Surrogate-model predictions

Q: What does surrogate HSE06 give for the W–K complex (W_Zr–Kᵢ) in monoclinic zirconium oxide [P2₁/c, monoclinic]?
A: The association energy (W_Zr (q = -1) + Kᵢ (q = -1) → (W_Zr-Kᵢ) (q = -2), isolated defects minus complex) is 0.57 eV.

Q: What does ML-predicted HSE06 give for the C–Sr complex (CSi–SrSi) in zinc-blende SiGe [F4̄3m, cubic] (an ordered alloy) (remark: shallow levels aren't counted)?
A: The acceptor ionization energy (0/1-) is 0.53 eV.

Task: estimate the ML-HSE06 result for the Ge–vacancy complex (GeIn–VIn) in indium(III) phosphide (remark: shallow levels aren't counted).
Answer: (1+/0) donor level above the valence band 0.2 eV

Task: estimate the ML-predicted HSE06 result for the Si–Li complex (Si_O–Liᵢ) in rutile stannic oxide [P4₂/mnm, tetragonal].
Answer: association energy (Si_O (q = +2) + Liᵢ (q = +1) → (Si_O-Liᵢ) (q = +3), isolated defects minus complex) -0.25 eV

Task: estimate the estimated HSE06 result for Be on Ga's site next to interstitial Mn in CuAu-I ordered InGaAs2 [P-4m2] (an ordered alloy).
Answer: association energy (Be_Ga (q = -1) + Mnᵢ (q = +1) → (Be_Ga-Mnᵢ) (q = 0), isolated defects minus complex) 0.63 eV

Q: What does ML-predicted HSE06 give for the I–Ta complex (IO–TaHf) in polar orthorhombic hafnium dioxide [Pca2₁, orthorhombic]?
A: The association energy (I_O (q = +5) + Ta_Hf (q = +1) → (I_O-Ta_Hf) (q = +6), isolated defects minus complex) is -0.5 eV.

Q: What does surrogate HSE06 give for Be on Al's site next to N on O's site in alpha-Al2O3 [R-3c] (remark: shallow levels aren't counted)?
A: The (2+/1+) double donor level above the valence band is 1.98 eV.

Q: What does estimated HSE06 give for the Cd–Ni complex (Cd_Ga–Niᵢ) in gallium(III) nitride?
A: The association energy (Fermi level at the valence band maximum, isolated defects minus complex) is 0.9 eV.

Task: estimate the surrogate HSE06 result for the Ag–Sr complex (AgSi–SrSi) in beta-trisilicon tetranitride.
Answer: association energy (Fermi level at the valence band maximum, isolated defects minus complex) 1.32 eV

Task: estimate the surrogate HSE06 result for the Fe–N complex (Feᵢ–Nᵢ) in elemental silicon (remark: shallow levels aren't counted).
Answer: (1+/0) donor level above the valence band 0.55 eV

Task: estimate the surrogate HSE06 result for O on S's site next to interstitial Mo in 2H-MoS2 [P63/mmc].
Answer: association energy (O_S (q = 0) + Moᵢ (q = +2) → (O_S-Moᵢ) (q = +2), isolated defects minus complex) 0.23 eV

Task: estimate the ML-HSE06 result for As on Ga's site next to In on Ga's site in zinc-blende GaP [F-43m] (remark: shallow levels aren't counted).
Answer: donor ionization energy (1+/0) 1.07 eV